Estimated by a model fitted to DFT

[estimated HSE06] monoclinic ZrO2, single O interstitial and one Sr atom in place of a host Zr atom side by side: neutral-state association energy = 1.5 eV
[ML-HSE06] alpha-Al2O3, As_O-Co_i pair: binding energy for E_F pinned at the conduction band's bottom = 0.63 eV
[surrogate HSE06] cubic diamond (C), Sb substituting for C next to the As_C substitutional defect: binding energy (positive if they attract) (Fermi level at the conduction band's bottom) = -0.34 eV
[ML-predicted HSE06] CuAu-I ordered InGaAs2 (P-4m2), Zr on the Ga sublattice directly beside a single Si atom replacing In, an ordered alloy: binding energy (positive if they attract) (Fermi level at the valence band's top) = -0.22 eV
[estimated HSE06] zinc-blende GaSb, substitutional F on the Sb site as a nearest neighbour of the Zr_Ga substitutional defect: pair binding energy (F_Sb(-2) + Zr_Ga(+1) → F_Sb–Zr_Ga(-1)) = 1.31 eV
[surrogate HSE06] monoclinic HfO2 (P21/c), Ni at an interstitial site paired with an interstitial Mn atom at nearest-neighbour distance: charge-conserving binding energy for Mn_i(0) + Ni_i(0) → Mn_i–Ni_i(0) = 0.48 eV
[surrogate HSE06] wurtzite AlN, Nb substituting for Al adjacent to one Cl atom in place of a host N atom: binding energy (positive if they attract) (Cl_N(0) + Nb_Al(-1) → Cl_N–Nb_Al(-1)) = 2 eV
[ML-predicted HSE06] 4H-SiC (P63mc), 1NN complex of In occupying one Si site with Mg at a site normally held by Si: binding energy associated with In_Si(0) + Mg_Si(+1) → In_Si–Mg_Si(+1) = 0.15 eV